# Surrogate-model predictions for possibly hypothetical materials (not first-principles results)

According to ML-DFT (r2SCAN), tetragonal NbNi₂₄SbPd₁₈N₁₅ [P-4m2] has a shear modulus of 57 GPa.
At the ML-DFT (r2SCAN) level, Ti3CrRh4C6N2 [I-4m2] shows a shear modulus of 134 GPa.
At the ML-DFT (r2SCAN) level, Ba4Cu3Au [Pmm2] shows a shear modulus of 10 GPa.
According to ML-DFT (r2SCAN), orthorhombic TiAg₇Te₇As₇Se₂S₇ [Pmmm] has a shear modulus of 19 GPa.
According to ML-DFT (r2SCAN), tetragonal Hf₄Pt₄Ga₂SbAs [I-42m] has a shear modulus of 62 GPa.
At the ML-r2SCAN+rVV10 level, orthorhombic ScRu [Pmn2₁] shows a shear modulus of 52 GPa.
According to ML-r2SCAN+rVV10, triclinic ZnAuGaS₃ [P1] has a shear modulus of 21 GPa.
At the ML-DFT (r2SCAN) level, tetragonal BaAg₉Sn₄ [I4/mcm] shows a shear modulus of 29 GPa.
At the ML-DFT (r2SCAN) level, MgH2Se2O8 [P21/c] shows a shear modulus of 21 GPa.
According to ML-r2SCAN+rVV10, YTl2Ge [P4/mmm] has a shear modulus of 22 GPa.
At the ML-DFT (r2SCAN) level, Ba8Zn4CuNi7 [Immm] shows a shear modulus of 12 GPa.
At the ML-DFT (r2SCAN) level, tetragonal LiRu₂Au₉ [P4/mmm] shows a shear modulus of 32 GPa.
According to ML-DFT (r2SCAN), CaIn2Si2 [P63/mmc] has a shear modulus of 29 GPa.
According to ML-DFT (r2SCAN), monoclinic Ca₅GeP₂ [C2] has a shear modulus of 26 GPa.
At the ML-DFT (r2SCAN) level, triclinic BiIn₂₈Ga₃O₄₈ [P-1] shows a shear modulus of 65 GPa.
At the ML-r2SCAN+U level, orthorhombic IOF [Pnma] shows a shear modulus of 11 GPa.